- GaAs/Ge0.875Si0.125 heterojunction on a (001) InP substrate: ML-HSE06 + spin-orbit coupling (remark: this method failed a lab check) barrier height for holes going from the first layer to the second layer -0.43 eV
- LiCu2AsS4 (I-4), (100) surface: ML-r²SCAN ionization potential 5.35 eV
- hexagonal intermetallic HfZn3 (P6_3/mmc): ML-r²SCAN bare plasma frequency ω_pl 4.52 eV
- amorphous Te95Co5 oxynitride with 47% N: ML-r2SCAN+rVV10 (remark: a learned potential made the glass) mass density 5.13 g/cm3
- NdMg2(111) contact to InGaP2(100) [zincblende (110)]: ML-r2SCAN+rVV10 with HSE06 band edges (remark: this method failed a lab check; 4f levels left out) n-type barrier height 0.78 eV
- triclinic AsNbMoO6 (P-1): ML-r2SCAN+U (remark: without LO-TO splitting) highest-frequency Γ mode without LO–TO splitting 887 cm⁻¹
- GaAs/MgSe heterojunction on a (001) InAs substrate: ML-HSE06 + spin-orbit coupling (remark: this method failed a lab check) barrier height for holes going from the first layer to the second layer 1.91 eV
- Na4PbS4 (P-421c), (212) surface: ML-r²SCAN ionization potential 4.78 eV
- CdZnS2 (P2/m): an ML model of a calculation of effective masses (r2SCAN on HSE06's structure, without spin-orbit coupling) average effective mass of holes 0.88 m_0
- monoclinic rubidium scandium rhenium nitride Rb2ScReN4 (Pc): ML-r²SCAN r2SCAN electronic dielectric constant 4.57
- LaScO3/CaTi0.5Zr0.5O3 heterojunction on a (001) LaSc0.25In0.75O3 substrate: an ML model of a dielectric-dependent hybrid + spin-orbit coupling (remark: this method failed a lab check) barrier height for electrons going from the first layer to the second layer -1.79 eV
- Al0.625Ga0.375As0.6875P0.3125/AlP0.0625As0.9375 heterojunction on a (001) Al0.3125Ga0.6875As substrate: ML-HSE06 + spin-orbit coupling (remark: this method failed a lab check) barrier height for electrons going from the first layer to the second layer -0.07 eV
- crystalline HfNiN2 on amorphous Al2O3: ML-r²SCAN (remark: a learned potential made the glass) rigid work of separation 1.75 J m⁻²
- 1L MoS2 channel with an a-Nb0.6Hf0.4O1.4N0.6 dielectric: ML-r2SCAN with hybrid band edges (remark: a learned potential made the glass; this method failed a lab check) conduction band discontinuity (insulator relative to the semiconductor) 0.44 eV
- InGaSb2 channel with an a-Sm2O3 dielectric: ML-r2SCAN with hybrid band edges (remark: a learned potential made the glass; this method failed a lab check; 4f levels left out) conduction band discontinuity (insulator relative to the semiconductor) 2.46 eV
- hexagonal silver (P6_3/mmc), dilute Al impurity: ML-r²SCAN dissolution energy from the elemental solute -0.16 eV
- AlGaBiBO6 (P21/m), Ga on B's site: ML-r2SCAN with HSE06 band edges (remark: further charges may be stable) E(+/0) - E_VBM 0.55 eV
- Mo3Ge (P63/mmc), (10-11) surface: ML-r2SCAN+rVV10 work function φ 4.36 eV
- MgZnHfS4 (P4122): ML-r2SCAN+rVV10 enthalpy of formation -1.51 eV/atom
- Ni3Si on a CdTe(110) substrate: ML-r2SCAN with HSE06 band edges (remark: this method failed a lab check) n-type barrier height 0.07 eV
- amorphous Si29Te71: ML-r2SCAN with HSE06's shift (remark: a learned potential made the glass; this method failed a lab check) estimated Tauc optical gap 1.12 eV
- RbBeBr3 (C2/m): ML-r2SCAN+rVV10 enthalpy of formation -1.55 eV/atom
- SrY2GeSe2 (Cmcm): ML-r2SCAN+rVV10 enthalpy of formation -1.83 eV/atom
- Cd0.625Zn0.375Se/Al0.625Ga0.375As0.4375P0.5625 heterojunction on a (001) InP substrate: ML-HSE06 + spin-orbit coupling (remark: this method failed a lab check) barrier height for electrons going from the first layer to the second layer 0.43 eV